the (013) AlB$_5$Ni$_{12}$ surface (Immm) was studied in ML-r2SCAN, where its specific surface energy equals 2.41 J/m². the (001) Eu$_2$GeN$_3$ surface (Cmce) was studied in ML-r2SCAN, where its specific surface energy equals 1.12 J/m².